Predictions of a model fitted to DFT for real and hypothetical materials (not calculations):

ZrV on top of a-HfO2, interfacial oxygen 7 nm⁻² / ML-r2SCAN (remark: a learned potential made the glass) / unrelaxed interfacial separation energy per unit area 3.20 J/m2
CaTc on top of a-HfO2, interfacial oxygen 7 nm⁻² / ML-r2SCAN (remark: a learned potential made the glass) / unrelaxed interfacial separation energy per unit area 3.01 J/m2
Hf3Be on amorphous HfO2 / ML-r2SCAN (remark: a learned potential made the glass) / unrelaxed interfacial separation energy per unit area 3.87 J/m2
crystalline Hf3Sb on amorphous HfO2 with 4.5 O/nm² between them / ML-r2SCAN (remark: a learned potential made the glass) / unrelaxed interfacial separation energy per unit area 3.52 J/m2
Nb3Ba on amorphous HfO2 / ML-r2SCAN (remark: a learned potential made the glass) / unrelaxed interfacial separation energy per unit area 2.20 J/m2
crystalline NbHfRe2 on top of a-HfSiO4 / ML-r2SCAN (remark: a learned potential made the glass) / unrelaxed interfacial separation energy per unit area 2.65 J/m2
largely disordered Al3Ca on top of a-Al2O3 / ML-r2SCAN (remark: a learned potential made the glass) / unrelaxed interfacial separation energy per unit area 2.03 J/m2
LaTi on top of a-HfO2 / ML-r2SCAN (remark: a learned potential made the glass) / unrelaxed interfacial separation energy per unit area 3.21 J/m2